LaNbF₇ (C2/m); ML-r²SCAN+rVV10; hole effective mass mh*: 24.9 m0